- K2U3WO12 in P-1: ML-r2SCAN+U shifted to the HSE06 gap refractive index at long wavelengths 1.97
- Mg4Mn2Zn4Se5S5 in Pc: ML-r2SCAN shifted to the HSE06 gap refractive index at long wavelengths 2.20
- Na3Sc3SeS8 in R-3m: ML-r2SCAN shifted to the HSE06 gap refractive index at long wavelengths 2.59
- TlGaF4 (thallium gallium fluoride) in I4/mcm: ML-r2SCAN shifted to the HSE06 gap refractive index at long wavelengths 1.69
- CsTl2Ge2I7 in C2/m: ML-r2SCAN+rVV10 shifted to the HSE06 gap refractive index at long wavelengths 2.64
- Ni3Mn2Sb(PO4)6 in P1: ML-r2SCAN+U shifted to the HSE06 gap refractive index at long wavelengths 2.24
- Cs2NbH2Cl4 in Fmmm: ML-r2SCAN+rVV10 shifted to the HSE06 gap refractive index at long wavelengths 1.80
- Am2Zr2O7 (americium zirconium oxide) in Fd-3m: ML-r2SCAN shifted to the HSE06 gap refractive index at long wavelengths 2.14
- Cs2TlSbBr6 in Fm-3m: ML-r2SCAN shifted to the HSE06 gap+SOC refractive index at long wavelengths 2.41
- K2Bi2As2O7 in P-3m1: ML-r2SCAN shifted to the HSE06 gap refractive index at long wavelengths 1.95
- Ba2YAlSe5 (barium yttrium aluminum selenide) in Cmc21: ML-r2SCAN+rVV10 shifted to the HSE06 gap refractive index at long wavelengths 2.35
- Rb2Si4Se9 in P63/m: ML-r2SCAN shifted to the HSE06 gap refractive index at long wavelengths 2.32